formula & theory & shortest nearest-neighbor distance across the interface [Å] \\
\hline
Pna21 MgGeN2(100) on F-43m InP(100) & ML-r2SCAN+rVV10 & 2.01 \\
cubic Gd2O3(110)/cubic SrTiO3(110) junction & ML-r2SCAN+rVV10 & 2.04 \\